{"formula": "monoclinic Ba3Co4P3Au2", "sg": "Pm", "xc": "ML-r²SCAN+rVV10", "ΔH_f [eV atom⁻¹]": -0.64}
{"formula": "Au", "sg": "Fm-3m", "case": "dilute Mg solute", "xc": "ML-r2SCAN meta-GGA", "impurity solution energy relative to its pure element [eV]": -1.63}
{"formula": "SrGa2O4", "sg": "Fd-3m", "xc": "ML-DFT-LDA", "incompressibility [GPa]": 157}
{"formula": "monoclinic SrMgP3O2N5", "sg": "P21/c", "case": "interstitial H (H_i), in the growth that favours it most", "xc": "ML-r²SCAN with HSE06 band edges", "remark": "further charges may be stable", "formation energy with the Fermi level at midgap [eV]": 1.78}